# Estimates from a network trained on simulations

Crystal  Functional  Remark  Work of separation [J/m^2]
trigonal Mg₃Sb₂(101̄1) on tetragonal SnO₂(100)  ML-r²SCAN+rVV10  this method failed a lab check  1.15
Cmcm Sr3Sn2O7(100) on R-3m RbHoS2(10-14)  ML-r²SCAN+rVV10  this method failed a lab check  0.97
rhombohedral Al₂O₃(011̄2) on cubic GaSb(110)  ML-r²SCAN+rVV10  this method failed a lab check  0.49
P21/c La2Si2O7(001) on P42/mnm SnO2(100), fit 2  ML-r²SCAN+rVV10  this method failed a lab check  1.32
hexagonal MnAs(101̄0) on cubic SrF₂(110)  ML-r²SCAN+rVV10  this method failed a lab check  0.30
tetragonal AgLaOS(001) on rhombohedral Ni₃C(011̄2)  ML-r²SCAN+rVV10  this method failed a lab check  2.56
cubic Co₂MnSi(111) on tetragonal Ba₄Sb₂O(001)  ML-r²SCAN+rVV10  this method failed a lab check  1.52
half-Heusler NdPdBi(110) on rhombohedral NaHF₂(011̄2)  ML-r²SCAN+rVV10  this method failed a lab check  0.53
cubic V₃Sb(100) on tetragonal Ba₄Sb₂O(001)  ML-r²SCAN+rVV10  this method failed a lab check  1.31
cubic NdSe(100) on trigonal La₂O₂Se(011̄1)  ML-r²SCAN+rVV10  this method failed a lab check  0.78
cubic LiZn(100) on anosovite-type Ta₃N₅(001)  ML-r²SCAN+rVV10  this method failed a lab check  2.08
cubic Rb₂TeCl₆(100) on monoclinic Ba₂ZnO₃(010), lattice match 2  ML-r²SCAN+rVV10  this method failed a lab check  0.33